Estimated by a model fitted to DFT

α-quartz SiO2 (space group P3221), Ga on O's site next to interstitial K by estimated HSE06 → Eb for Fermi level at the conduction band minimum (energy released on pairing) 0.61 eV
wurtzite gallium nitride (space group P6_3mc, #186), pair made of a silicon substitutional on gallium and interstitial vanadium by estimated HSE06 → Eb for Si_Ga• + vanadium_i× → (Si_Ga-vanadium_i)• (energy released on pairing) 0.24 eV
cubic indium(III) oxide, cadmium-iron pair (Cd_In–Fe_i) by ML-estimated HSE06 → Eb for neutral defects (energy released on pairing) 2.58 eV
c-silicon, arsenic-sodium pair (As_Si–Na_i) by surrogate HSE06 → Eb for As_Si• + Na_i• → (As_Si-Na_i)•• (energy released on pairing) -0.46 eV
zinc-blende GaP (space group F-43m), B on Ga's site next to N on P's site by surrogate HSE06 → Eb for B_Ga× + N_P× + 2 e⁻ → (B_Ga-N_P)′′ (energy released on pairing) -0.13 eV
polar orthorhombic hafnia (space group Pca2_1, #29), phosphorus-silicon pair (P_Hf–Si_Hf) by ML-estimated HSE06 → Eb for neutral defects (energy released on pairing) 0.74 eV
4H-silicon carbide (space group P6_3mc, #186), fluorine-antimony pair (F_Si–Sb_C) by estimated HSE06 → Eb for F_Si′′ + Sb_C• → (F_Si-Sb_C)′ (energy released on pairing) 3.73 eV
beta-gallium(III) oxide, hafnium-lithium pair (Hf_Ga–Li_i) by ML-estimated HSE06 → Eb for Hf_Ga• + Li_i• → (Hf_Ga-Li_i)•• (energy released on pairing) -0.39 eV
cubic indium phosphide (space group F-43m, #216), germanium-copper pair (Ge_In–Cu_i) by surrogate HSE06 → Eb for Fermi level in the middle of the gap (energy released on pairing) -0.27 eV
β-silicon nitride (space group P6_3/m, #176), beryllium-zinc pair (Be_Si–Zn_Si) by ML-estimated HSE06 → Eb for neutral defects (energy released on pairing) 0.93 eV
diamond-cubic germanium (space group Fd-3m, #227), beryllium-lithium pair (Be_i–Li_i) by estimated HSE06 → Eb for Be_i× + Li_i• → (Be_i-Li_i)• (energy released on pairing) 0.51 eV
wurtzite aluminum nitride, potassium-manganese pair (K_i–Mn_i) by ML-HSE06 → Eb for K_i• + Mn_i••• → (K_i-Mn_i)•••• (energy released on pairing) -1.12 eV